* melt-quenched amorphous Ge–Si–Se (36 at.% Ge, 12 at.% Si and 52 at.% Se): ML-r²SCAN+D3 (remark: a learned potential made the glass) formation energy -0.2 eV/atom
* Cs2(OH)F in P21/m, (001) surface: ML-r2SCAN meta-GGA ionization energy 4.1 eV
* MgGa2Br8 in C2/m: ML-r²SCAN+rVV10 hole mass 3.2 m_e
* ZnAl₂S₄ in I4̄, no. 82, (102) face: ML-r2SCAN meta-GGA surface energy 0.7 J/m2
* Na(110)/quartz-type SiO₂(0001): ML-r²SCAN+rVV10 with HSE06 band edges electron barrier 0.8 eV
* PbTiO₃(210) [P4mm]/BN(100) [F4̄3m]: ML-r²SCAN+rVV10 (remark: this method failed a lab check) work of separation 3.0 J/m²
* Be₁₅WS₁₆ in I4̄3m, no. 217: ML-r2SCAN meta-GGA hole mass 3.0 m_e
* VNi2 on Ge(111): ML-r2SCAN meta-GGA interface energy 0.5 J/m²